Calculated results with some random noise added

Crystal & Space group & System & Theory & Remark & Result \\
\hline
β-Si3N4 & - & H_i defect and a single Ge atom replacing Si side by side & approximate HSE06 & some electrons of Ge_Si–H_i(-3) may be the host's own & fixed-charge binding energy (q = -3) -1.3 eV \\
anatase (TiO2) & - & F on O's site next to Mg on Ti's site & approximate HSE06 & - & binding energy of the neutral pair 2.82 eV \\
α-quartz SiO2 & - & complex of substitutional magnesium on the silicon sublattice and zirconium on the silicon site & approximate HSE06 & Mg_Si–Zr_Si(0) has rearranged away from the named sites; the host may rearrange around Mg_Si–Zr_Si(0); the host may rearrange around Mg_Si(0) & fixed-charge binding energy for Mg_Si(0) + Zr_Si(0) → Mg_Si–Zr_Si(0) 2.41 eV \\
zinc-blende GaP & - & Te-on-P substitution directly beside one Te atom in place of a host P atom & approximate HSE06 & - & binding energy (positive if they attract) (Te_P(+1) + Te_P(+1) → Te_P–Te_P(+2)) -0.27 eV \\
wurtzite GaN & - & nearest-neighbor pair of Al in place of one Ga atom and Al substituting for Ga & approximate HSE06 & - & binding energy in the neutral charge state -0.13 eV \\
rutile SnO2 & P42/mnm & Ta_Sn-Zn_Sn complex & approximate HSE06 & - & binding energy associated with Ta_Sn(+1) + Zn_Sn(0) → Ta_Sn–Zn_Sn(+1) 0.47 eV \\
tetragonal SrTiO3 & I4/mcm & lanthanum replacing a strontium atom next to a Mg_Ti substitution & approximate HSE06 & sensitive to the host's soft mode; the perfect host can distort, which the reference lacks; the host may rearrange around La_Sr–Mg_Ti(+1); the host may rearrange around Mg_Ti(0) & fixed-charge binding energy (q = +1) -0.2 eV \\
monoclinic HfO2 & P21/c & nitrogen atom occupying an oxygen site paired with substitutional tin on the hafnium sublattice & approximate HSE06 & - & binding energy of the pair in charge state +4 0.31 eV \\
zircon-type ZrSiO4 & - & complex of fluorine at an oxygen site and a missing silicon atom & approximate HSE06 & F_O–v_Si can rearrange into a lower defect; the host may rearrange around v_Si(-1); v_Si can rearrange into a lower defect & binding energy (positive if they attract) (F_O(+1) + v_Si(-1) → F_O–v_Si(0)) 2.25 eV \\
beta-Ga2O3 & C2/m & single S atom replacing O as a nearest neighbour of Hf at a site normally held by Ga & approximate HSE06 & Hf_Ga–S_O(+5) may not be converged; the host may rearrange around Hf_Ga–S_O(+5); S_O(+4) may not be converged; the host may rearrange around S_O(+4) & binding energy with the Fermi level at the host's own trapped hole's level -1.51 eV \\
diamond & - & Mg on C's site next to interstitial H & approximate HSE06 & - & energy lowering upon pairing, Mg_C(0) + H_i(+1) → Mg_C–H_i(+1) 3.41 eV \\
BN & F-43m & O on N's site next to O on N's site & approximate HSE06 & - & E_B (neutral) 2.29 eV \\
cubic Y2O3 & Ia-3 & nearest-neighbour pair of an interstitial H atom and a single Zr atom replacing Y & approximate HSE06 & - & binding energy (positive if they attract) (Zr_Y(+1) + H_i(+1) → Zr_Y–H_i(+2)) -0.31 eV \\
HfZrO4 & Pc & Al_Zr substitution next to a missing oxygen atom, an ordered alloy & approximate HSE06 & - & binding energy (positive if they attract) (between neutral defects) 3.9 eV \\
bixbyite In2O3 & - & first-neighbour pair formed by interstitial F and a single Mg atom replacing In & approximate HSE06 & Mg_In–F_i can rearrange into a lower defect; F_i can rearrange into a lower defect & pair binding energy for a Fermi level at the conduction band's bottom -0.16 eV \\
diamond-cubic Ge & - & nearest-neighbor pair of boron substituting for germanium and arsenic replacing a germanium atom & approximate HSE06 & - & binding energy for E_F pinned at the conduction band's bottom -0.1 eV \\
cuprite Cu2O & - & first-neighbour pair formed by Zn occupying one Cu site and Zn substituting for Cu & approximate HSE06 & the host may rearrange around Zn_Cu–Zn_Cu(-1) & pair binding energy (Zn_Cu(-1) + Zn_Cu(0) → Zn_Cu–Zn_Cu(-1)) 1.01 eV \\
zinc-blende BAs & - & substitutional Si on the As site paired with a single As vacancy at nearest-neighbour distance & approximate HSE06 & Si_As–v_As(0) can rearrange into a lower defect; v_As(0) can rearrange into a lower defect & binding energy (positive if they attract) (between neutral defects) 1.93 eV \\
litharge-type SnO & - & Sn vacancy immediately neighbouring Y substituting for Sn & approximate HSE06 & - & pair binding energy (Y_Sn(+1) + v_Sn(-2) → Y_Sn–v_Sn(-1)) 0.32 eV \\
alpha-Al2O3 & R-3c & complex of C substituting for Al and a V_Al vacancy & approximate HSE06 & v_Al(+2) can rearrange into a lower defect; the host may rearrange around v_Al(+2); v_Al can rearrange into a lower defect & binding energy (positive if they attract) (C_Al(+1) + v_Al(+2) → C_Al–v_Al(+3)) 0.82 eV \\
cubic InP & F-43m & N_P-V_In complex & approximate HSE06 & N_P–v_In(0) can rearrange into a lower defect; the host may rearrange around N_P–v_In(0); N_P–v_In can rearrange into a lower defect; v_In(0) can rearrange into a lower defect; the host may rearrange around v_In(0); v_In can rearrange into a lower defect & binding energy (positive if they attract) (between neutral defects) 0.23 eV \\
diamond cubic Si & Fd-3m & Sn_Si-Si_i complex & approximate HSE06 & - & pair binding energy at total charge +2 0.26 eV \\
monoclinic ZrO2 & P21/c & N substituting for O paired with a Sc_Zr substitution & approximate HSE06 & N_O–Sc_Zr(0) is lower with its parts further apart & binding energy, neutral complex from neutral partners 1.59 eV \\
3C-SiC & F-43m & P substituting for Si beside C replacing a Si atom & approximate HSE06 & - & binding energy of the complex formed via C_Si(0) + P_Si(+1) → C_Si–P_Si(+1) -0.04 eV \\